We used a machine-learned model to estimate what the named method would give for every value below; these are not calculations or measurements. Some random noise has been added.

The ML-predicted HSE06 number for the binding energy Eb for neutral defects (positive if bound) of the Re_Ti–Au_i center in rutile TiO2 (No. 136) is -0.1 eV.
The association energy (energy released on pairing) for neutral pair from neutral constituents obtained with ML-predicted HSE06 for a complex of a F substitutional on S and a Ru interstitial in molybdenite (MoS2) (P6_3/mmc, no. 194) is 0.19 eV.
Our ML-predicted HSE06 estimate of the binding energy (positive if they attract) (between neutral defects) for Mg on Ga's site next to interstitial B in β-Ga2O3 (C2/m) is about 4.5 eV.
[ML-predicted HSE06] The association energy for neutral pair from neutral constituents (positive if bound) for the complex formed by the Ti self-interstitial and a La-on-Ti substitution in rutile (TiO2) is 3.4 eV.
Question: For a defect pair in MoTe₂ monolayer with W at a site normally held by Te next to an empty Te lattice site, what is the pair binding energy (energy of the isolated neutral defects minus that of the neutral pair) in ML-predicted HSE06? Answer: 0.8 eV.
At the ML-predicted HSE06 level, the pair binding energy (neutral defects, positive if bound) for the Ti_C-Alᵢ complex in diamond (C) is about 3.6 eV.
Entry for Pd<sub>Ti</sub>–S<sub>O</sub> in anatase TiO<sub>2</sub>: ML-predicted HSE06 binding energy (positive if they attract) (between neutral defects) = about 1.63 eV.
The binding energy for neutral defects (positive means attraction) that ML-predicted HSE06 assigns to Cu$_{Ca}$-B$_{i}$ in fluorite CaF$_2$ is about 8.29 eV.
The ML-predicted HSE06 pair binding energy (energy released on pairing) for neutral pair from neutral constituents for the phosphorus–phosphorus complex (PO–PO) in o-HfO2 (Pca21) is 1.4 eV.
The association energy (neutral pair from neutral constituents, positive if bound) that ML-predicted HSE06 assigns to S<sub>O</sub>-Cr<sub>i</sub> in sinoite (Si<sub>2</sub>N<sub>2</sub>O) is 0.6 eV.
The short answer is that the ML-predicted HSE06 complex binding energy (positive means attraction) for neutral defects for a Na interstitial defect adjacent to a Ta interstitial defect (Naᵢ–Taᵢ) in α-OSn (P4/nmm) is -0.06 eV.
Turning to a pair made of substitutional bromine on the oxygen site and an interstitial silver atom in wurtzite ZnO, the ML-predicted HSE06 binding energy (positive if they attract) (between neutral defects) amounts to -0.5 eV.
ML-predicted HSE06 puts the pairing energy for neutral defects (energy released on pairing) for S on O's site next to interstitial Fe in tetragonal SrTiO3 (I4/mcm) at 0.2 eV.
Within the ML-predicted HSE06 approximation, the Eb (neutral defects, > 0 is attractive) for interstitial manganese adjacent to interstitial ruthenium (Mn_i–Ru_i) in cubic boron arsenide takes the value 1.45 eV.
The table lists the ML-predicted HSE06 binding energy of the complex for neutral defects (isolated defects minus complex) for P on O's site next to interstitial Cl in monoclinic ZrO2 (P21/c) as about 2.8 eV.
Next is the complex formed by Na incorporated on the Si sublattice and an interstitial W atom (Na_Si–W_i) in tetragonal HfSiO4 (I4_1/amd), where ML-predicted HSE06 puts the binding energy Eb (neutral pair from neutral constituents, positive = bound) at 9.9 eV.
As for Bi on the S sublattice adjacent to one Zn atom in place of a host Mo atom in MoS₂ monolayer, the complex binding energy (sum of the two neutral formation energies minus that of the neutral pair) with ML-predicted HSE06 comes out at 1.4 eV.
